Neural-network predictions for materials that may not exist:

1. CaZnP2O7 (P21/c): ML-HSE reflectance in the transparent region below the gap 0.0582
2. ZnInMoF6 (P312), at 300 K: ML-r2SCAN+U 4ph percentage of the scattering rate of heat-carrying modes 30.1